Calculated results with some random noise added

HfZrO₄ (hafnium zirconate) in Pc, no. 7, Ta(Hf)–C(O) center, an ordered alloy
functional: approximate HSE06 hybrid DFT
pairing energy for C(O)²⁻ + Ta(Hf)⁻ → (C(O)-Ta(Hf))³⁻ (positive if bound): 0.86 eV

wurtzite gallium mononitride, V(N)–S(N) center
functional: approximate HSE06 hybrid DFT
pairing energy for S(N)⁺ + V(N)⁺ → (S(N)-V(N))²⁺ (positive if bound): -0.16 eV

cubic Y2O3 in Ia-3, Ge on Y's site next to interstitial H
functional: approximate HSE06 hybrid DFT
pairing energy for Ge(Y)⁻ + Hᵢ⁻ → (Ge(Y)-Hᵢ)²⁻ (positive if bound): -0.42 eV

InGaZnO₄ (indium gallium zinc oxide) in P2/m, no. 10, F(O)–Al(Zn) center, an ordered alloy
functional: approximate HSE06 hybrid DFT
pairing energy for neutral pair from neutral constituents (positive if bound): -0.23 eV

hexagonal lanthanum(III) oxide in P-3m1, no. 164, Hf(La)–Al(La) center
functional: approximate HSE06 hybrid DFT
pairing energy for Al(La)⁰ + Hf(La)⁺ → (Al(La)-Hf(La))⁺ (positive if bound): 0.15 eV

monoclinic hafnium dioxide, Zr(Hf)–Sc(Hf) center
functional: approximate HSE06 hybrid DFT
pairing energy for neutral pair from neutral constituents (positive if bound): -0.29 eV

tetragonal rutile tin(IV) oxide, Sb(Sn)–Nb(Sn) center
functional: approximate HSE06 hybrid DFT
pairing energy for Nb(Sn)⁺ + Sb(Sn)⁺ → (Nb(Sn)-Sb(Sn))²⁺ (positive if bound): -0.3 eV

m-zirconium oxide, Fᵢ–Sr(Zr) center
functional: approximate HSE06 hybrid DFT
remark: Sr_Zr–F_i(0) can rearrange into a lower defect; the host may rearrange around Sr_Zr–F_i(0); Sr_Zr–F_i can rearrange into a lower defect; the host may rearrange around Sr_Zr(0); the host may rearrange around F_i(0); F_i can rearrange into a lower defect
pairing energy for neutral pair from neutral constituents (positive if bound): 1.85 eV

hafnon (hafnium(IV) silicate), P(Si)–P(Si) center
functional: approximate HSE06 hybrid DFT
pairing energy for P(Si)⁺ + P(Si)⁺ → (P(Si)-P(Si))²⁺ (positive if bound): -0.14 eV

β-gallia in C2/m, no. 12, In(Ga)–F(O) center
functional: approximate HSE06 hybrid DFT
pairing energy for F(O)⁺ + In(Ga)⁰ → (F(O)-In(Ga))⁺ (positive if bound): -0.05 eV

zinc-blende indium monophosphide in F-43m, no. 216, Si(In)–Be(In) center
functional: approximate HSE06 hybrid DFT
pairing energy for Fermi level at the valence band maximum (positive if bound): 0.17 eV

MgO (magnesium monoxide) in Fm-3m, no. 225, V(Mg)–Li(Mg) center
functional: approximate HSE06 hybrid DFT
pairing energy for Li(Mg)⁰ + V(Mg)⁰ → (Li(Mg)-V(Mg))⁰ (positive if bound): 1.13 eV

zinc-blende SiGe, V(Ge)–Sn(Ge) center, an ordered alloy
functional: approximate HSE06 hybrid DFT
remark: Sn_Ge–v_Ge(0) can rearrange into a lower defect; Sn_Ge(0) can rearrange into a lower defect; v_Ge(0) can rearrange into a lower defect
pairing energy for neutral pair from neutral constituents (positive if bound): 0.36 eV

diamond cubic Si in Fd-3m, B on Si's site next to interstitial Ni
functional: approximate HSE06 hybrid DFT
pairing energy for neutral pair from neutral constituents (positive if bound): 0.86 eV

2H-tungsten(IV) sulfide in P6₃/mmc, no. 194, V(S)–Cl(S) center
functional: approximate HSE06 hybrid DFT
pairing energy for Cl(S)⁰ + V(S)⁻ → (Cl(S)-V(S))⁻ (positive if bound): 0.34 eV

cubic diamond (carbon), Mg(C)–Ge(C) center
functional: approximate HSE06 hybrid DFT
pairing energy for neutral pair from neutral constituents (positive if bound): 2.81 eV

2H-aluminium nitride, V(N)–B(Al) center
functional: approximate HSE06 hybrid DFT
remark: B_Al–v_N(-3) can rearrange into a lower defect; B_Al–v_N can rearrange into a lower defect
pairing energy for Fermi level at the conduction band minimum (positive if bound): 1.04 eV

wurtzite zinc monoxide, V(O)–Sn(Zn) center
functional: approximate HSE06 hybrid DFT
remark: Sn_Zn–v_O(+4) may not be converged
pairing energy for Sn(Zn)²⁺ + V(O)²⁺ → (Sn(Zn)-V(O))⁴⁺ (positive if bound): -2.05 eV

tetragonal SrTiO3 in I4/mcm, Sc on Ti's site next to a vacancy of Sr
functional: approximate HSE06 hybrid DFT
remark: sensitive to the host's soft mode; the perfect host can distort, which the reference lacks; the host may rearrange around Sc_Ti–v_Sr(0); the host may rearrange around v_Sr(0)
pairing energy for Sc(Ti)⁻ + V(Sr)⁰ + h⁺ → (Sc(Ti)-V(Sr))⁰ (positive if bound): 0.83 eV

quartz (silicon(IV) oxide) in P3₂21, no. 154, V(Si)–As(Si) center
functional: approximate HSE06 hybrid DFT
pairing energy for neutral pair from neutral constituents (positive if bound): 2.49 eV

2H-MoS2 in P63/mmc, C on S's site next to O on S's site
functional: approximate HSE06 hybrid DFT
remark: C_S–O_S(0) has its parts in two layers
pairing energy for Fermi level at the valence band maximum (positive if bound): -0.06 eV

cubic BAs in F-43m, Be on B's site next to interstitial H
functional: approximate HSE06 hybrid DFT
pairing energy for Be(B)⁻ + Hᵢ⁺ → (Be(B)-Hᵢ)⁰ (positive if bound): 1.17 eV

cubic calcium difluoride, V(F)–Y(Ca) center
functional: approximate HSE06 hybrid DFT
pairing energy for neutral pair from neutral constituents (positive if bound): 1.29 eV

2H-tungsten(IV) selenide, V(W)–Cl(Se) center
functional: approximate HSE06 hybrid DFT
pairing energy for Cl(Se)⁺ + V(W)⁻ → (Cl(Se)-V(W))⁰ (positive if bound): 1.72 eV

hexagonal boron nitride, O(N)–B(N) center
functional: approximate HSE06 hybrid DFT
pairing energy for B(N)²⁻ + O(N)⁺ → (B(N)-O(N))⁻ (positive if bound): 2.57 eV

zircon-type ZrSiO₄, Hᵢ–V(O) center
functional: approximate HSE06 hybrid DFT
pairing energy for V(O)⁻ + Hᵢ⁻ → (V(O)-Hᵢ)²⁻ (positive if bound): 1.18 eV

alpha-aluminium oxide in R-3c, no. 167, V(Al)–Y(Al) center
functional: approximate HSE06 hybrid DFT
remark: Y_Al–v_Al can rearrange into a lower defect; v_Al can rearrange into a lower defect
pairing energy for neutral pair from neutral constituents (positive if bound): 0.55 eV

bixbyite In2O3 in Ia-3, Ge on In's site next to Hf on In's site
functional: approximate HSE06 hybrid DFT
pairing energy for neutral pair from neutral constituents (positive if bound): 0.15 eV

alpha-germanium, N(Ge)–B(Ge) center
functional: approximate HSE06 hybrid DFT
pairing energy for Fermi level in the middle of the gap (positive if bound): -0.05 eV

CuAu-type GaInAs₂, V(As)–Si(Ga) center, an ordered alloy
functional: approximate HSE06 hybrid DFT
pairing energy for Si(Ga)⁺ + V(As)⁺ + 2 e⁻ → (Si(Ga)-V(As))⁰ (positive if bound): -0.17 eV

4H-SiC in P63mc, Ge on Si's site next to a vacancy of C
functional: approximate HSE06 hybrid DFT
pairing energy for Ge(Si)⁰ + V(C)⁰ → (Ge(Si)-V(C))⁰ (positive if bound): 0.42 eV

sinoite (disilicon dinitride oxide), Hᵢ–B(Si) center
functional: approximate HSE06 hybrid DFT
pairing energy for neutral pair from neutral constituents (positive if bound): 4.56 eV